Surrogate-model predictions

crystal; theory; remark; work of separation [J/m²]
Au(100) (Fm-3m) covered by Cu3Ge(001) (Pmmn); estimated r2SCAN+rVV10; -; 2.31
P4/mmm MnIr(112) on I4/mmm Gd2BiO2(001); estimated r2SCAN+rVV10; -; 3.09
BaMg2P2(0001) (P-3m1) covered by HfN(100) (Fm-3m); estimated r2SCAN+rVV10; this method failed a lab check: work of separation; 1.02
Im-3m Ta(111) on I4/mcm Ir3Si(101); estimated r2SCAN+rVV10; -; 5.53
LiZn(110) (Fd-3m) covered by FePt(100) (P4/mmm); estimated r2SCAN+rVV10; -; 3.13
WN(0001) (P-6m2) covered by TiSi2(111) (Fddd); estimated r2SCAN+rVV10; -; 4.44
P42/mnm MoO2(101) on P-3m1 BaMg2Sb2(0001); estimated r2SCAN+rVV10; this method failed a lab check: work of separation; 1.37
ZnSe(110) (F-43m) covered by Nd2S3(101) (Pnma); estimated r2SCAN+rVV10; -; 0.5